Calculated results with some random noise added

According to approximate HSE, Ag migration by the interstitial mechanism in LiTaO3 in R3c (rhombohedral, charge +1) has a migration barrier (in all three dimensions) of 2.04 eV.
According to approximate HSE, interstitial Mn diffusion in zinc-blende BN (net charge 0, unpaired electrons: 1) (remark: If the spin changes on the way, to 3 unpaired electrons, the barrier in r2SCAN could be as low as 1.60 eV; If the spin changes on the way, to 3 unpaired electrons, the barrier in HSE06 could be as low as 1.38 eV) has a migration barrier (in all three dimensions) of 1.34 eV.
At the approximate r²SCAN level, H migration by the interstitial mechanism in Ga2O3 in C2/m (β-phase, charge +1) shows a migration barrier (along [0 1 0]) of 0.32 eV.
According to approximate r²SCAN, diffusion of the In_Al-V_Al complex in wurtzite AlN (triply negative) has a migration barrier (within the (0 0 1) plane) of 2.46 eV.